Estimated by a model fitted to DFT

{"compound": "ceria (CeO2)", "space_group": "Fm-3m", "system": "complex of substitutional Sc on the Ce sublattice and interstitial Cr", "method": "estimated HSE06", "energy gain upon Sc_Ce(-1) + Cr_i(+4) → Sc_Ce–Cr_i(+3) [eV]": 1.49}